| Compound | Space group | Method | C66 [GPa] |
|---|---|---|---|
| Sr3Ag2In4 | C2/m | ML-r²SCAN | 27.4 |
| Ge<sub>4</sub>Ir<sub>4</sub>La<sub>3</sub> | Immm | ML-r²SCAN | 58.8 |
| Mn<sub>2</sub>NiP<sub>2</sub> | I4/mmm | ML-r²SCAN | 68.7 |
| BiPd<sub>2</sub>Rh | Pmma | ML-r²SCAN+rVV10 | 46.9 |
| Co<sub>3</sub>Er<sub>3</sub>Ge<sub>5</sub>U<sub>6</sub> | P4<sub>2</sub>/nmc | ML-r²SCAN | 60.2 |
| NaNbCrO6 | P-1 | ML-r²SCAN+U | 27.8 |
| Cu<sub>2</sub>Se<sub>3</sub>SiTeZn | Cm | ML-r²SCAN | 20.0 |
| AlVCO6 | P42nm | ML-r²SCAN+U | 191.7 |
| MoTaTe<sub>4</sub> | C2/m | ML-r²SCAN+rVV10 | 21.0 |
| AsBSc<sub>2</sub> | Pnma | ML-r²SCAN | 79.4 |
| AgCa<sub>2</sub>La<sub>2</sub>Pd<sub>2</sub> | P2<sub>1</sub>/m | ML-r²SCAN | 17.2 |
| Ir<sub>2</sub>ScSi<sub>2</sub> | P4/mbm | ML-r²SCAN | 102.7 |